Approximate values from a learned model for real and hypothetical materials (not calculations)

Li2CdSiSe4 in #31, Si_Li, at the defect's most favorable μ limit / ML-r2SCAN with HSE06 band edges (remark: further charges may be stable) / formation energy with the Fermi level at midgap: 2.0 eV